Estimates for ideal, clean interfaces

ML-predicted r²SCAN+rVV10 predicts that YGa₂(101̄1) (P6/mmm) on a BaZnF₄(110) (Cmc2₁) substrate (remark: this method failed a lab check: work of separation) has an ideal work of separation of 1.1 J/m2.